Estimated by a model fitted to DFT

| compound | method | remark | work of separation [J/m²] |
|---|---|---|---|
| Ta₅B₆(010) (Cmmm) on BaPbO₃(121) (Imma) | surrogate r2SCAN+rVV10 | this method failed a lab check: work of separation | 3.17 |
| V₃Sn(100) (Pm-3n) on CdBr₂(0001) (P6₃mc) | surrogate r2SCAN+rVV10 | this method failed a lab check: work of separation | 0.62 |